Machine-learning estimates, not calculations

When the nearest-neighbour configuration of one As atom in place of a host Ga atom and the In_Ga substitutional defect in β-Ga2O3 is calculated with estimated HSE06, the binding energy (positive if they attract) (As_Ga(+2) + In_Ga(0) → As_Ga–In_Ga(+2)) is 0.05 eV. When the V_O defect paired with Be substituting for Ge at nearest-neighbour distance in argutite (GeO2) is calculated with ML-estimated HSE06, the pair binding energy (Be_Ge(0) + v_O(+2) → Be_Ge–v_O(+2)) is 1.46 eV. When vanadium replacing Si adjacent to Sn replacing Ge in zincblende SiGe (chemically ordered alloy) is calculated with ML-predicted HSE, the binding energy for neutral pair from neutral constituents (positive if bound) is 0.22 eV. When W occupying one Hf site in the first coordination shell of Cu substituting for Hf in polar orthorhombic HfO2 is calculated with ML-HSE06, the defect-pair binding energy for Cu_Hf(-3) + W_Hf(0) → Cu_Hf–W_Hf(-3) is 0.26 eV. We ran surrogate HSE06 on a F interstitial neighboring a vanadium interstitial in tetragonal rutile SnO2 and found that its pairing energy (F_{i}′ + vanadium_{i}•• → (F_{i}-vanadium_{i})•, positive means attraction) is 1.23 eV. We ran ML-HSE06 on a complex of gallium in place of one germanium atom and rhenium substituting for germanium in diamond-cubic Ge and found that its binding energy of the pair in charge state 0 is 0.57 eV. When the nearest-neighbour pair of Mg at a site normally held by Ga and Sr on the Ga sublattice in wurtzite GaN (P63mc) is calculated with ML-predicted HSE06, the energy lowering upon pairing, Mg_Ga(-1) + Sr_Ga(-1) → Mg_Ga–Sr_Ga(-2) is -0.45 eV. We ran ML-predicted HSE06 on the O_C-Cr_i complex in 4H-SiC and found that its binding energy (positive if they attract) (Fermi level at mid-gap) is 0.48 eV. We ran ML-predicted HSE06 on a Ti atom occupying a Hf site beside P replacing a Zr atom in HfZrO4 (Pc) (an ordered alloy) and found that its binding energy when E_F lies at mid-gap is 0.41 eV. When the first-neighbour pair formed by the P_Al substitutional defect and C at a site normally held by O in α-Al2O3 (R-3c) is calculated with ML-estimated HSE06, the association energy for C_O(-2) + P_Al(0) → C_O–P_Al(-2) is 2.56 eV. When the first-neighbour pair formed by interstitial Cr and the Cu vacancy in cuprite Cu2O is calculated with ML-estimated HSE06 (remark: shallow levels aren't counted), the ε(+1/0) − E_V is 1.54 eV. We ran surrogate HSE06 on a nearest-neighbor pair of a Ti_In substitution and P in place of one O atom in bixbyite In2O3 (remark: shallow levels aren't counted) and found that its transition level above valence band (+6/+4) is 1.15 eV.